README: all listed values are machine-learned estimates of what the stated method would give and should not be cited as calculations or measurements. Some random noise has been added.

Using estimated r2SCAN, we find that the relaxed work of separation for the Ru(0001)/TaB(111) (CrB structure) interface with B at 13.1 atoms per nm² (remark: not checked against measurements) is about 4.18 J/m2.
With exchange and correlation described by estimated r2SCAN, the work of adhesion (energy per area to part the interface into relaxed surfaces, leaving the impurity where the energy is lower) for an overlayer of Ce(111) on rock salt-type ZrC(001) with 0.83 ML of Zr at the buried interface (remark: not checked against measurements) is 2.15 J/m2.
For the relaxed work of separation (cost per unit area of detaching the film, with the impurity on the more favourable face) for an overlayer of Au(111) on Mo-ended Mo2B(001) (CuAl2 structure) with B at 2/3 monolayer coverage at the buried interface (remark: this method has passed no lab check, and failed one on pairs that react), the estimated r2SCAN+rVV10 value is 2.7 J/m2.
[estimated r2SCAN] The work of separation after relaxation for an interface holding C impurities at 1.2e15 cm⁻² between Au(111) and SrMoO4(001) (scheelite structure) (remark: not checked against measurements) is 0.0 J/m2.
Entry for Al(111) bonded to TiSi-ended Mn5Si3-type Ti5Si3(0001) with 4.2 C atoms per square nanometre in between (remark: this method has passed no lab check, and failed one on pairs that react): estimated r2SCAN+rVV10 impurity-modified work of separation = about 2.7 J/m².
Our estimated r2SCAN estimate of the relaxed work of adhesion for the K(110)/TiAl-ended antiperovskite-type Ti3AlC(001) interface after the addition of C at 8.7 atoms per nm² (remark: not checked against measurements) is 0.42 J/m2.
When Sc(0001) bonded to bixbyite-type In2O3(110) with Cl at a dose of 3.4e14 cm^-2 in between (remark: not checked against measurements) is treated with estimated r2SCAN, the interfacial work of separation (both surfaces relaxed, impurity retained by the one that binds it more strongly) is 4.9 J/m².
